However they are worded, all statements below give machine-learned estimates of the named method's results, not calculations or measurements. Some random noise has been added.

Checked the ML-estimated r2SCAN segregation energy per dopant atom for the Li interstitial at the interface between V3Pt (relaxed from COD 1538794) and Si(111) (remark: an idealized interface) and got -0.5 eV.
Using ML-estimated r2SCAN, we find that the best-site segregation energy (interface minus semiconductor interior) for the Cl_i defect placed at the amorphous Ta0.7La0.3O2.2-on-Si(001) interface (remark: an idealized interface; a learned potential made the glass) is about -4.8 eV.
We report the ML-estimated r2SCAN segregation energy (negative when the best interface site is more stable than a site inside the semiconductor) for the NbCr2 (relaxed from COD 1524739)/Si(001) interface with substitutional S (remark: an idealized interface) as about -2.3 eV.
Entry for a single C interstitial in the interfacial region of amorphous Sc0.8Y0.2O1.5/Si(001) (remark: an idealized interface; a learned potential made the glass): ML-estimated r2SCAN interfacial segregation energy = about -1.2 eV.
For the B_i defect at the buried interface of amorphous Lu0.8Ti0.2O1.6-covered Si(001) (remark: an idealized interface; a learned potential made the glass), the ML-estimated r2SCAN segregation energy (final minus initial energy as the dopant leaves the semiconductor interior for the best interface site) is -2.8 eV.
The ML-estimated r2SCAN prediction for the dopant segregation energy of the Li interstitial at the interface of SiGe(001) with an overlayer of Li (bcc) (remark: an idealized interface) is about 0.1 eV.
The ML-estimated r2SCAN result for the interface segregation energy (lowest-energy interface site minus semiconductor bulk site) of interstitial Ru placed at the Sc5Si3-on-SiGe(001) interface (remark: an idealized interface) is -2.7 eV.
If you need the energy of segregation (dopant at the optimal interface site minus dopant in the semiconductor) for an interface between ZrGe and Si(001) containing one Mo atom in an interstitial position (remark: an idealized interface), ML-estimated r2SCAN gives -3.06 eV.
This section concerns the Cr3Si/SiGe(001) interface with substitutional B on the Si site (remark: an idealized interface), whose energy of segregation (dopant at the optimal interface site minus dopant in the semiconductor) in ML-estimated r2SCAN is about -1.29 eV.
